# Properties predicted by machine learning for real and hypothetical materials (not first-principles results)

We ran ML-r²SCAN+rVV10 on Pmc21 AlInN2(100) [wurtzite (11-20)] on Pm-3m KZnF3(100) (remark: this method failed a lab check) and found that its ideal work of separation (W_sep) is 2.6 J/m2.
We ran ML-r²SCAN+rVV10 on I41/amd Mo2N(001) on P63/mmc Ta2GaC(0001), fit 2 (remark: this method failed a lab check) and found that its ideal work of separation (W_sep) is 4.4 J/m2.